ML-r2SCAN+rVV10 with HSE06 band edges predicts that a Sb2Te(0001) (P-3m1) contact to Ga4SiO8(201) (C2/m) (remark: this method failed a lab check) has an n-type barrier height of 0.29 eV.
ML-r2SCAN+rVV10 with HSE06 band edges predicts that a SrGa4(112) (I4/mmm) contact to In4Te3(010) (Pnnm) (remark: this method failed a lab check) has an n-type barrier height of 0.19 eV.
ML-r2SCAN+rVV10 with HSE06 band edges predicts that Pm-3m HfIr3(110) on Pm-3m BaSnO3(110) (remark: this method failed a lab check) has an n-type barrier height of -0.41 eV.
ML-r2SCAN+rVV10 with HSE06 band edges gives a DyH2(111) (Fm-3m) contact to SiO2(101) (P4_12_12) (remark: this method failed a lab check; 4f levels left out) an n-type barrier height of 2.26 eV.
ML-r2SCAN+rVV10 with HSE06 band edges predicts that a LaSb(100) (Fm-3m) contact to ZnO2H2(001) (P2_12_12_1) (remark: this method failed a lab check) has an n-type barrier height of 0.94 eV.
ML-r2SCAN+rVV10 with HSE06 band edges gives an YB4(100) (P4/mbm) contact to CeO2(110) (Fm-3m) (remark: this method failed a lab check) an n-type barrier height of 0.69 eV.
ML-r2SCAN+rVV10 with HSE06 band edges predicts that an AlB2(10-11) (P6/mmm) contact to Ge2Sb2Te5(0001) (P-3m1) (remark: this method failed a lab check) has an n-type barrier height of -0.05 eV.
ML-r2SCAN+rVV10 with HSE06 band edges predicts that a Ti2O3(01-12) (R-3c) contact to Cu2HgSiS4(010) (Pmn2_1) (remark: this method failed a lab check) has an n-type barrier height of 0.21 eV.
ML-r2SCAN+rVV10 with HSE06 band edges gives a TaSi2(10-11) (P6_422) contact to AgAlO2(11-20) (P6_3/mmc) (remark: this method failed a lab check) an n-type barrier height of 0.71 eV.
ML-r2SCAN+rVV10 with HSE06 band edges gives a LaZn(110) (Pm-3m) contact to LaAlO3(11-20) (R-3c), lattice match 3 (remark: this method failed a lab check) an n-type barrier height of 0.87 eV.
ML-r2SCAN+rVV10 with HSE06 band edges gives a MgAu(111) (Pm-3m) contact to NaCl(100) (Fm-3m), lattice match 2 (remark: this method failed a lab check) an n-type barrier height of 2.23 eV.
ML-r2SCAN+rVV10 with HSE06 band edges gives a PdCoO2(0001) (R-3m) contact to BaTe3(101) (P-42_1m) (remark: this method failed a lab check) an n-type barrier height of 0.65 eV.
ML-r2SCAN+rVV10 with HSE06 band edges predicts that a Ni3Sn4(100) (C2/m) contact to La2O3(0001) (P-3m1) (remark: this method failed a lab check) has an n-type barrier height of 2.03 eV.
ML-r2SCAN+rVV10 with HSE06 band edges predicts that P63/mmc Mg(10-10) on R-3m RbDyS2(0001) (remark: this method failed a lab check; 4f levels left out) has an n-type barrier height of 2.90 eV.
ML-r2SCAN+rVV10 with HSE06 band edges predicts that a Rh2P(110) (Fm-3m) contact to K2HgO2(001) (I4/mmm) (remark: this method failed a lab check) has an n-type barrier height of 2.53 eV.
ML-r2SCAN+rVV10 with HSE06 band edges predicts that Fm-3m Cu(110) on Cmc21 Ge2ON2(100) (remark: this method failed a lab check) has an n-type barrier height of 2.22 eV.